{"compound": "glassy S₇₈Si₂₂", "method": "ML-r²SCAN+D3", "remark": "a learned potential made the glass", "form. energy [eV atom⁻¹]": -0.4}
{"compound": "glassy Te₇₇Sb₁₃Si₆Ga₄", "method": "ML-r²SCAN+D3", "remark": "a learned potential made the glass", "form. energy [eV atom⁻¹]": 0.0}
{"compound": "glassy Si₆₈Ge₂₄As₈", "method": "ML-r²SCAN+D3", "remark": "a learned potential made the glass", "form. energy [eV atom⁻¹]": -0.4}
{"compound": "glassy S₆₃Ge₂₆Si₁₁", "method": "ML-r²SCAN+D3", "remark": "a learned potential made the glass", "form. energy [eV atom⁻¹]": -0.4}
{"compound": "amorphous Sb8Ge7As4Se81", "method": "ML-r²SCAN+D3", "remark": "a learned potential made the glass", "form. energy [eV atom⁻¹]": 0.0}
{"compound": "glassy SiO₂-La₂O₃-TiO₂-SrO (17.6 mol% La₂O₃, 16.5 mol% TiO₂ and 12.9 mol% SrO, balance SiO₂)", "method": "ML-r²SCAN", "remark": "a learned potential made the glass", "form. energy [eV atom⁻¹]": -3.3}
{"compound": "glassy TeO₂-Al₂O₃ (25.8 mol% Al₂O₃, balance TeO₂)", "method": "ML-r²SCAN", "remark": "a learned potential made the glass", "form. energy [eV atom⁻¹]": -2.1}
{"compound": "glassy Y₀.₃₆Si₀.₃₆Al₀.₂₈O₁.₄₂N₀.₁₈", "method": "ML-r²SCAN", "remark": "a learned potential made the glass", "form. energy [eV atom⁻¹]": -3.1}
{"compound": "glassy SiO₂-SrO-La₂O₃ (33.5 mol% SrO and 4.7 mol% La₂O₃, balance SiO₂)", "method": "ML-r²SCAN", "remark": "a learned potential made the glass", "form. energy [eV atom⁻¹]": -3.2}
{"compound": "glassy Si₀.₆₅Ti₀.₃₅O₁.₇₄N₀.₁₇", "method": "ML-r²SCAN", "remark": "a learned potential made the glass", "form. energy [eV atom⁻¹]": -2.8}
{"compound": "glassy Si₄₅Se₃₁Ge₁₇Te₇", "method": "ML-r²SCAN+D3", "remark": "a learned potential made the glass", "form. energy [eV atom⁻¹]": -0.1}
{"compound": "glassy Te₄₇Sb₂₉Se₂₄", "method": "ML-r²SCAN+D3", "remark": "a learned potential made the glass", "form. energy [eV atom⁻¹]": 0.0}
{"compound": "glassy Si₄₀As₃₈Te₂₂", "method": "ML-r²SCAN+D3", "remark": "a learned potential made the glass", "form. energy [eV atom⁻¹]": 0.0}
{"compound": "glassy Si₀.₇₅Mg₀.₂₅O₀.₉₇N₀.₅₂", "method": "ML-r²SCAN", "remark": "a learned potential made the glass", "form. energy [eV atom⁻¹]": -2.2}
{"compound": "amorphous Al61Si26La13 oxynitride with 33% N", "method": "ML-r²SCAN", "remark": "a learned potential made the glass", "form. energy [eV atom⁻¹]": -2.5}
{"compound": "glassy Ge₀.₇₂Ta₀.₂₃Ti₀.₀₅O₁.₈₇N₀.₁₆", "method": "ML-r²SCAN", "remark": "a learned potential made the glass", "form. energy [eV atom⁻¹]": -2.2}
{"compound": "glassy Si₀.₄₉Mg₀.₄₆Ti₀.₀₅O₀.₇₉N₀.₅", "method": "ML-r²SCAN", "remark": "a learned potential made the glass", "form. energy [eV atom⁻¹]": -2.2}
{"compound": "glassy Ge₄₁Se₃₃Sb₂₆", "method": "ML-r²SCAN+D3", "remark": "a learned potential made the glass", "form. energy [eV atom⁻¹]": 0.0}
{"compound": "glassy As₄₁Se₄₁Ga₁₈", "method": "ML-r²SCAN+D3", "remark": "a learned potential made the glass", "form. energy [eV atom⁻¹]": -0.2}
{"compound": "amorphous Si47Sr44Ta9 oxide", "method": "ML-r²SCAN", "remark": "a learned potential made the glass", "form. energy [eV atom⁻¹]": -3.1}
{"compound": "glassy Sb₄₄Te₂₆Ge₁₇Si₁₀Se₃", "method": "ML-r²SCAN+D3", "remark": "a learned potential made the glass", "form. energy [eV atom⁻¹]": 0.1}
{"compound": "amorphous La55Te45 oxynitride with 21% N", "method": "ML-r²SCAN", "remark": "a learned potential made the glass", "form. energy [eV atom⁻¹]": -2.2}
{"compound": "glassy La₂O₃-Al₂O₃-Ta₂O₅-SiO₂ (25.5 mol% Al₂O₃, 18.2 mol% SiO₂ and 10.9 mol% Ta₂O₅, balance La₂O₃)", "method": "ML-r²SCAN", "remark": "a learned potential made the glass", "form. energy [eV atom⁻¹]": -3.4}
{"compound": "amorphous Si84Y16 oxynitride with 9% N", "method": "ML-r²SCAN", "remark": "a learned potential made the glass", "form. energy [eV atom⁻¹]": -2.8}
{"compound": "glassy Ge₄₉Se₂₁Te₁₆Si₁₄", "method": "ML-r²SCAN+D3", "remark": "a learned potential made the glass", "form. energy [eV atom⁻¹]": 0.0}
{"compound": "amorphous Ge21As21Ga5Se53", "method": "ML-r²SCAN+D3", "remark": "a learned potential made the glass", "form. energy [eV atom⁻¹]": -0.1}
{"compound": "glassy Te₃₉S₃₂Ge₁₉Sb₁₀", "method": "ML-r²SCAN+D3", "remark": "a learned potential made the glass", "form. energy [eV atom⁻¹]": -0.1}
{"compound": "glassy Si₀.₇₇Ta₀.₁₅Sr₀.₀₈O₁.₀₂N₀.₆₅", "method": "ML-r²SCAN", "remark": "a learned potential made the glass", "form. energy [eV atom⁻¹]": -2.1}
{"compound": "glassy S₆₈Si₃₂", "method": "ML-r²SCAN+D3", "remark": "a learned potential made the glass", "form. energy [eV atom⁻¹]": -0.6}
{"compound": "glassy S₄₄Se₃₄Si₂₂", "method": "ML-r²SCAN+D3", "remark": "a learned potential made the glass", "form. energy [eV atom⁻¹]": -0.3}
{"compound": "glassy Te₅₇Sb₂₁S₁₅As₇", "method": "ML-r²SCAN+D3", "remark": "a learned potential made the glass", "form. energy [eV atom⁻¹]": 0.0}
{"compound": "glassy Se₆₉S₁₃Ga₁₂Si₆", "method": "ML-r²SCAN+D3", "remark": "a learned potential made the glass", "form. energy [eV atom⁻¹]": -0.2}